Surrogate-model predictions

Within ML-estimated r2SCAN+rVV10, Ca(100) (Fm-3m) on an Al(100) (Fm-3m) substrate is found to have a separation work of 1.7 J/m².

Within ML-estimated r2SCAN+rVV10, Pt2B(0001) (P63/mmc) on a CaH2(001) (Pnma) substrate (remark: this method failed a lab check: work of separation) is found to have a separation work of 1.88 J/m².

V3B2(110) (P4/mbm) on a Cs2HgO2(001) (I4/mmm) substrate was studied in ML-estimated r2SCAN+rVV10 (remark: this method failed a lab check: work of separation), where its separation work equals 0.59 J/m².

LiGa(111) (Fd-3m) on a Nb3Au(100) (Pm-3n) substrate was studied in ML-estimated r2SCAN+rVV10, where its separation work equals 2.32 J/m².

ZnSiN2(010) (Pna21) on a LuNbO4(010) (C2/c) substrate was studied in ML-estimated r2SCAN+rVV10, where its separation work equals 2.3 J/m².

Within ML-estimated r2SCAN+rVV10, Ir2Si(010) (Pnma) on a Hf(10-10) (P63/mmc) substrate is found to have a separation work of 5.06 J/m².

Sn(100)/BeAl2O4(101) was studied in ML-estimated r2SCAN+rVV10 (remark: this method failed a lab check: a work of adhesion's change between two substrates), where its ideal work of separation (W_sep) equals 0.65 J/m².

Within ML-estimated r2SCAN+rVV10, MgAu(110) (Pm-3m) on a Ti4O5(001) (I4/m) substrate is found to have a separation work of 1.41 J/m².